## La2Be2ZrO7(201) surface (P-421m)
ML-r2SCAN results
ionization energy: 5.7 eV

## Cu(110)/1L MoSe2 contact
ML-r2SCAN+rVV10 results
unrelaxed work of separation: 1.0 J/m²

## CeV9In2O27 (P21/m)
ML-HSE06 results
predicted band gap: 1.8 eV

## Sr2PtH6(010) surface (Cmce), from the bulk band edges
ML-HSE06 results
ionization energy: 4.9 eV

## Cs3AgTeS9 (Cmce)
ML-r2SCAN+rVV10 results
electron effective mass: 2.1 electron masses

## YZn12 contact to InGaAs2(001)
ML-r2SCAN results
interface energy: 0.5 J/m²

## Ba2ZrO4 (I4/mmm), H interstitial (H_i)
an ML model of the study of a defect (r2SCAN, against HSE06's band edges) results
remark: further charges may be stable
defect's formation energy in mid-gap, under the growth that favours it: 0.6 eV

## Rh3Cd(001) surface (I4/mmm)
ML-r2SCAN results
surface energy: 1.8 J/m²

## β-Ga1.5Al0.5O3/β-In0.25Al0.75GaO3 interface on a (001) β-AlGaO3 substrate
an ML model of a dielectric-dependent hybrid with spin–orbit coupling results
remark: this method failed a lab check
hole barrier from the first layer into the second: 0.0 eV

## Ca6Fe4Sb3AsO21 (P-1)
ML-r2SCAN+U and HSE06 results
electronic permittivity: 4.6

## MgAs4 (C2/m)
ML-HSE06 results
predicted band gap: 0.1 eV

## Sc2Te2S(101) surface (P21/m)
ML-r2SCAN+rVV10 results
work function: 5.2 eV

## La2YNbZnO8 (Cm), neutral O monovacancy (VO), O-rich
ML-r2SCAN results
formation energy: 5.1 eV

## tetragonal ZnGeP2(100) covered by cubic V3Sb(100)
ML-r2SCAN+rVV10 with HSE06 band edges results
remark: this method failed a lab check
electron barrier: 1.2 eV

## Al(111) on Pt2Si(101) (ThH2 structure)
ML-r2SCAN+rVV10 results
remark: this method failed a lab check
work of separation: 2.7 J/m²

## Hf2CrGa (P4/mmm), (001) surface
ML-RPBE results
adsorption energy of OH by RPBE: -1.7 eV

## Mn (I-43m), dilute S solute
ML-r2SCAN results
heat of solution from its element: -0.6 eV

## Zr6RhZn5 (Immm), (110) surface
ML-r2SCAN results
work function: 3.9 eV

## Bi15Sc16AlO48 (R3)
ML-PBEsol results
formation energy: -2.5 eV per atom

## Zn4OS3 (R3m), substitutional Ni on the Zn site (NiZn)
ML-r2SCAN with HSE06 band edges results
remark: further charges may be stable
transition level above valence band (0/-1): 2.2 eV

## RbPrO2 (R-3m)
ML-r2SCAN results
electron effective mass: 0.6 electron masses

## Ba8Ho2Bi3B3O20 (C2/m)
ML-r2SCAN results
electronic permittivity: 4.2

## Cs3Pu2SBr10 (I4/mmm)
ML-r2SCAN+U results
predicted band gap: 0.4 eV

## amorphous SiO2/HfO2 with a mixed-oxide dipole layer (50% Th, 50% Zr)
ML-r2SCAN results
remark: a learned potential made the glass; this method failed a lab check; the HfO2 is largely crystalline
threshold shift: -0.26 V

## amorphous Co58Si42 oxynitride with 29% N
ML-r2SCAN+rVV10 results
remark: a learned potential made the glass
density: 4.0 g/cm³

## Ag2CdSiSe4 (I-4)
ML-r2SCAN results
electronic permittivity by r2SCAN: 7.0

## GaSb/In0.75Al0.25As0.0625Sb0.9375 interface on a (001) InP substrate
ML-HSE06 with spin–orbit coupling results
remark: this method failed a lab check
electron barrier from the first layer into the second: -0.3 eV

## Zn3MnS4 (Pmn21), antisite S on the Mn sublattice (SMn), at the chemical potential limit most favorable to the defect
ML-r2SCAN+rVV10 with HSE06 band edges results
remark: further charges may be stable
formation energy with Fermi level in mid gap: 2.2 eV

## Th2Cr2C3(20-1) surface (C2/m)
ML-PBEsol results
work function: 2.8 eV

## SrNd2CuO5 (P4/mbm), neutral O vacancy, O-rich
ML-r2SCAN results
formation energy: 3.7 eV

## I2SO4 (P2/c)
ML-HSE06 results
electronic permittivity: 4.3

## ScAuP (P-6m2)
ML-r2SCAN results
remark: without LO-TO splitting
highest zone-center phonon: 304 cm⁻¹